Output of a DFT surrogate for known or invented materials (not first-principles results)

Calculations on GaPt3La2Si4 in P-4m2, #115 with ML-r²SCAN yield a real part ε_1 of the complex permittivity for 633 nm light of 2.8. Calculations on Zn4SiS6 in Cc with ML-r²SCAN yield a predicted dE_g^dir/d ln V of -3.90 eV.